Output of a DFT surrogate for materials that may not exist:

[ML-r2SCAN+rVV10 with HSE06 band edges] Gd₂Ti₂O₇(110) (Fd-3m) covered by Nb(110) (Im-3m) (remark: this method failed a lab check; 4f levels left out): barrier height Φ_Bn = 0.6 eV